Estimated by a model fitted to DFT

Task: estimate the ML-DFT-HSE06 result for the boron-fluorine pair ($\mathrm{B_{Ge}}$–$\mathrm{F_{i}}$) in Ge-I.
Answer: association energy (energy cost of separating the pair) for ($\mathrm{B_{Ge}}$-$\mathrm{F_{i}}$) (q = 0) formed from $\mathrm{B_{Ge}}$ (q = -1) + $\mathrm{F_{i}}$ (q = +1) 0.72 eV